| formula | space group | system | method | remark | result |
|---|---|---|---|---|---|
| amorphous Ge12.3Ti12.3Ta5.2Si2.6O67.5 | - | - | ML-r2SCAN+rVV10 | a learned potential made the glass | formation energy per atom -2.61 eV per atom |
| Fm-3m K2O(111) on Fm-3m CaS(100) | - | - | ML-r2SCAN+rVV10 | this method failed a lab check | work of separation W_sep 0.27 J/m² |
| Be2Si2As3P | C2 | point defect Co_Si, optimal growth conditions for forming the defect | ML-r2SCAN with HSE06 band edges | further charges may be stable | formation energy with the Fermi level at midgap 2.04 eV |
| MnSi/GaN(10-10) | - | - | ML-r2SCAN with HSE06 band edges | this method failed a lab check | electron Schottky barrier 0.83 eV |
| TiN(110)/1L-phosphorene contact | - | - | ML-r2SCAN+rVV10 with HSE06 band edges | this method failed a lab check | electron Schottky barrier 0.42 eV |
| Ta2CHg2N4 | Immm | - | ML-DFT (r2SCAN) | - | shear modulus μ 32.8 GPa |
| TiAlSiB | Cmcm | neutral Ti vacancy, Ti-rich | ML-DFT (r2SCAN) | - | formation enthalpy 3.42 eV |
| ZrPbO3 | Pm | point defect Mn_Zr | an ML model of the study of a defect (r2SCAN+rVV10, against HSE06's band edges) | further charges may be stable | E_form (mid-gap Fermi level, growth conditions favoring the defect) 0.48 eV |
| Mg2BeZn2Se5 | Cmc2_1 | temperature: 300 | ML-r2SCAN+rVV10 | - | directionally averaged lattice thermal conductivity κl at 300 K for a monoisotopic composition (Peierls–Boltzmann equation, r2SCAN) 10.7 W m-1 K-1 |
| ScAuAl2 | Cmcm | (041) surface | ML-r2SCAN+rVV10 | - | E_vac − EF 4.02 eV |
| In(001)/1L-ZrS2 contact | - | - | ML-r2SCAN+rVV10 with HSE06 band edges | this method failed a lab check | electron Schottky barrier 0.31 eV |
| BaHCl(001) (P4/nmm) on a Mg(0001) (P6_3/mmc) substrate | - | - | ML-r2SCAN+rVV10 | this method failed a lab check | work of separation W_sep 0.35 J/m² |